Task: estimate the ML-r2SCAN+rVV10 result for non-crystalline Mg0.45Zr0.3Nb0.25Ox (remark: a learned potential made the glass).
Answer: Young modulus 119 GPa

Q: What does ML-DFT (r2SCAN) give for HfZr3InTe6Se4 (space group Cmmm)?
A: The predicted E_g is 0.0 eV.

Q: What does ML-r2SCAN+U give for GaMnSbO6 (space group P42nm) (temperature: 300 K)?
A: The lattice contribution to thermal conductivity in the isotopically pure limit is 26 W m-1 K-1.

Q: What does ML-r2SCAN+rVV10 give for non-crystalline Ge–Si–As–Te (10 at.% Ge, 13 at.% Si, 25 at.% As and 52 at.% Te) (remark: a learned potential made the glass)?
A: The ρ is 4.9 g/cm^3.

Task: estimate the ML-DFT (r2SCAN) result for Fe3Si on an AlN(0001) substrate.
Answer: areal energy density of the interface 3.1 J/m2

Q: What does ML-hybrid DFT (HSE06) give for CrK3S3 (space group P21)?
A: The predicted E_g is 2.2 eV.

Task: estimate the ML-r2SCAN+rVV10 with HSE06 band edges result for a rhombohedral Al6Ge5(10-11)/rhombohedral Al4C3(0001) stack.
Answer: valence-band offset (Al6Ge5 minus Al4C3) 1.2 eV

Q: What does ML-DFT (r2SCAN) give for amorphous Al72Mg16Si12 oxide (remark: a learned potential made the glass)?
A: The predicted E_gap (incl. tail states) is 4.1 eV.

Task: estimate the ML-HSE06 + SOC result for the GaP0.125As0.875/Ge interface, (001) orientation, at the in-plane lattice constant of GaAs (remark: this method failed a lab check).
Answer: conduction-band offset (Ge minus GaAs0.875P0.125) -0.1 eV

Q: What does ML-DFT (r2SCAN) give for a neutral S vacancy (V_S) in LaTl3S3 (space group P21/m) (S-rich)?
A: The defect formation enthalpy ΔH_f is 3.0 eV.

Q: What does ML-DFT (r2SCAN) give for non-crystalline Ti-Hf-O-N (cation ratio Ti:Hf = 50:50, N/(N+O) = 0.5) (remark: a learned potential made the glass)?
A: The dielectric constant κ (static) is 30.

Task: estimate the ML model of the study of a defect (r2SCAN, against HSE06's band edges) result for the Cu interstitial (Cu_i) in BeCO3 (space group P4122) (remark: further charges may be stable).
Answer: E_f(defect) at E_F = (E_V + E_C)/2 for the most favorable chemical potentials 2.9 eV

Task: estimate the ML-DFT (r2SCAN) result for ordered Hg0.125Zn0.875O (space group P3m1).
Answer: predicted E_g 0.5 eV

Q: What does ML-DFT (r2SCAN) give for crystalline Ti3Mo on amorphous ZrO2 (remark: a learned potential made the glass)?
A: The unrelaxed W_sep is 4.5 J/m2.

Q: What does ML-DFT (r2SCAN) give for amorphous Al2O3 with a largely disordered TcZr overlayer, interfacial oxygen 2 nm⁻² (remark: a learned potential made the glass; this method failed a lab check)?
A: The EWF is 3.7 eV.

Task: estimate the ML-r2SCAN+rVV10 result for non-crystalline In–Si–P–S (28 at.% In, 18 at.% Si, 42 at.% P and 12 at.% S) (remark: a learned potential made the glass).
Answer: ρ 4.1 g/cm^3